Surrogate-model predictions

P-4m2 InGaSb2(100) [zincblende (110)] with a Pmn21 tantalum iridium telluride (001) overlayer by ML-r2SCAN+rVV10 (remark: this method failed a lab check: work of separation) -> work of separation 0.28 J/m²